Provenance: each value below was estimated by a machine-learned model emulating the named method, and none was calculated or measured. Some random noise has been added.

What does surrogate r2SCAN give for the interface segregation energy (lowest-energy interface site minus semiconductor bulk site) of Ga at a site normally held by Si at the interface that Si(001) forms with Zn (hcp) (remark: an idealized interface)? -1.0 eV.
For B at an interstitial site at the interface of Ge(001) with an overlayer of LaGa2 (remark: an idealized interface), we find the surrogate r2SCAN segregation energy (minimum dopant energy over interface sites minus its energy within the semiconductor) to be -2.8 eV.
Note on one Zr atom in an interstitial position in the interfacial region of amorphous TaYO4/Si(001) (remark: an idealized interface; a learned potential made the glass): solute segregation energy (energy with the dopant at its preferred interface site less that with it in the semiconductor) with surrogate r2SCAN is -1.5 eV.
Result for Ge substituting for Si at the interface of PdCu3 (relaxed from COD 5910109) on Si(111) (remark: an idealized interface), surrogate r2SCAN level, interface segregation energy (referenced to the dopant inside the semiconductor, negative if the best interface site attracts it): 0.0 eV.
Within the surrogate r2SCAN approximation, the segregation energy (dopant energy at the best interface site minus that inside the semiconductor) for In substituting for Si at the Y/Si(001) interface (remark: an idealized interface) takes the value about -1.5 eV.
Within the surrogate r2SCAN approximation, the bulk-to-interface transfer energy (dopant energy at the best interface site minus that in the semiconductor) for an interstitial Ni atom at the junction of NbIr and Si(110) (remark: an idealized interface) takes the value -1.1 eV.
